Compound & Functional & Remark & Hole barrier from the first layer into the second [eV] \\
\hline
In$_x$Al$_{1-x}$As (x = 0.25)/In$_{0.3125}$Al$_{0.1875}$Ga$_{0.5}$As$_{0.5}$Sb$_{0.5}$ heterojunction, pseudomorphic on AlAs$_{0.25}$Sb$_{0.75}$(001) & ML-HSE06 with spin–orbit coupling & this method failed a lab check & -0.5 \\
AlAs$_{1-x}$Sb$_x$ (x = 0.875)/AlSb heterojunction, pseudomorphic on AlAs$_{0.4375}$Sb$_{0.5625}$(001) & ML-HSE06 with spin–orbit coupling & this method failed a lab check & -0.1 \\
Al$_x$Ga$_{1-x}$As (x = 0.6875)/Ge heterojunction, pseudomorphic on Al$_{0.8125}$Ga$_{0.1875}$As(001) & ML-HSE06 with spin–orbit coupling & this method failed a lab check & -1.0 \\
In$_{0.625}$Ga$_{0.375}$As$_{0.8125}$P$_{0.1875}$/CdS$_{1-x}$Te$_x$ (x = 0.0625) heterojunction, pseudomorphic on GaSb(001) & ML-HSE06 with spin–orbit coupling & this method failed a lab check & 1.0 \\